Sr2LaGaSe5 (Cmc21, no. 36) | ML-DFT (r2SCAN) | maximum longitudinal piezoelectric coefficient e33* 0.2 C m⁻²